## tetragonal LiSr2C3H(110) surface (P4/mbm), from the bulk band edges
ML-r2SCAN meta-GGA results
IP: 2.10 eV

## rhombohedral NaLi5CaTeI5Br (R3m)
ML-HSE06 hybrid DFT results
predicted electronic band gap: 4.02 eV

## orthorhombic CrNiRhPt(101) surface (Pmmm)
ML-r2SCAN meta-GGA results
specific surface energy: 2.33 J/m2

## tetragonal Ba4PbF10 (I4/mmm)
ML-HSE06 hybrid DFT results
electronic part of the relative permittivity (ε_el): 2.36